| compound | space group | case | method | result |
|---|---|---|---|---|
| Ca2CuZn6 | P-3m1 | (10-10) surface | an ML model of the study of adsorption in HSE06+D4 (starting from r²SCAN's structures) | HSE06-D4 E$_{ad}$ of H -0.25 eV |
| Mn$_{3}$(AlO$_{3}$)$_{2}$ | Pnnm | (103) facet | ML-RPBE | DFT (RPBE) adsorption energy for O* 0.08 eV |
| V$_{7}$Ir | Im$\bar{3}$m | (100) facet | ML-r2SCAN | OOH adsorption energy (r2SCAN) 1.50 eV |
| La$_{2}$Tm$_{3}$Ru$_{2}$ | P4/mmm | (201) facet | ML-RPBE | *OH adsorption energy ΔE from RPBE -2.06 eV |
| LaZrVNi3 | R3m | (10-11) surface | ML-RPBE | DFT (RPBE) adsorption energy for Cl* -2.53 eV |
| Mn$_{6}$PbSn | P$\bar{6}$m2 | (20$\bar{2}$1) facet | an ML model of the study of adsorption in HSE06+D4 (starting from r²SCAN's structures) | HSE06-D4 E$_{ad}$ of H -0.71 eV |
| ScPd$_{2}$In$_{7}$ | I4/mmm | (001) facet | an ML model of the study of adsorption in HSE06 (starting from r²SCAN's structures) | HSE06 adsorption energy of H 0.12 eV |
| Mo$_{3}$Ge | P4$_{2}$/nbc | (110) facet | ML-RPBE | DFT (RPBE) adsorption energy for N* -0.83 eV |
| AuNiSe | Cmcm | (102) facet | an ML model of the study of adsorption in HSE06 (starting from r²SCAN's structures) | HSE06 adsorption energy of S -0.04 eV |
| Cu$_{2}$Al | Cmcm | (110) facet | ML-RPBE | DFT (RPBE) adsorption energy for H* -0.01 eV |
| BiPdTe | P6$_{3}$/mmc | (11$\bar{2}$0) facet | ML-RPBE | DFT (RPBE) adsorption energy for C* 4.33 eV |
| LiCu$_{3}$S$_{3}$ | R3m | (11$\bar{2}$0) facet | ML-r2SCAN | DFT-r2SCAN adsorption energy of atomic sulfur 0.04 eV |